# Neural-network predictions for real and hypothetical materials (not first-principles results)

| formula | method | work of separation without relaxation [J/m²] |
|---|---|---|
| WSSe monolayer (Se side down)/In (001) interface | ML-r²SCAN+rVV10 | 0.38 |